C14H20I4N2O4U [P-1] by ML-r2SCAN+rVV10 → longitudinal sound speed 2.63 km/s
Sc3Rh2Ni [P-3m1] by ML-r2SCAN meta-GGA → longitudinal sound speed 5.41 km/s
K2PtS2 [Immm] by ML-r2SCAN meta-GGA → longitudinal sound speed 3.91 km/s
MoMnRuAl [P63mc] by ML-r2SCAN meta-GGA → longitudinal sound speed 6.02 km/s
La9Sc3Hg4Te16 [Imm2] by ML-r2SCAN+rVV10 → longitudinal sound speed 3.40 km/s
AlOF [Pnma] by ML-r2SCAN meta-GGA → longitudinal sound speed 7.62 km/s
LaCoIrP2 [I-4m2] by ML-r2SCAN meta-GGA → longitudinal sound speed 4.62 km/s
BaCaZnSb2 [P63/m] by ML-r2SCAN+rVV10 → longitudinal sound speed 3.71 km/s
Zr2CrPdC [P4/mmm] by ML-r2SCAN meta-GGA → longitudinal sound speed 6.19 km/s
CaY5Bi6 [C2/m] by ML-r2SCAN+rVV10 → longitudinal sound speed 3.55 km/s
SrMo4S5 [I4/mmm] by ML-r2SCAN+rVV10 → longitudinal sound speed 4.78 km/s
Fe6AuIn [Pm-3] by ML-r2SCAN meta-GGA → longitudinal sound speed 4.69 km/s
Ba6Hf2Au [Fm-3m] by ML-r2SCAN meta-GGA → longitudinal sound speed 2.21 km/s
ZnCuGaTe [Pmmm] by ML-r2SCAN meta-GGA → longitudinal sound speed 3.58 km/s
Hg2CuTe3 [Cc] by ML-r2SCAN+rVV10 → longitudinal sound speed 2.91 km/s
AgBe2InTe4 [I-42m] by ML-r2SCAN+rVV10 → longitudinal sound speed 3.83 km/s
ScCSi [Pnma] by ML-r2SCAN meta-GGA → longitudinal sound speed 8.66 km/s
Ba4Ca2Y3Zn3Sn2 [Cm] by ML-r2SCAN meta-GGA → longitudinal sound speed 3.32 km/s
Sc2Ir5TcP2 [P-43m] by ML-r2SCAN meta-GGA → longitudinal sound speed 5.26 km/s
WMo3Se2S6 [P-6m2] by ML-r2SCAN+rVV10 → longitudinal sound speed 4.23 km/s
Tm4Mn3NiGe8P2 [I4/mmm] by ML-r2SCAN meta-GGA → longitudinal sound speed 4.67 km/s
PtGa2 [Fm-3m] by ML-r2SCAN meta-GGA → longitudinal sound speed 3.89 km/s
Ca2Ir2Ge3 [C2/m] by ML-r2SCAN meta-GGA → longitudinal sound speed 4.49 km/s
Y5Au4In [P4/mmm] by ML-r2SCAN meta-GGA → longitudinal sound speed 3.69 km/s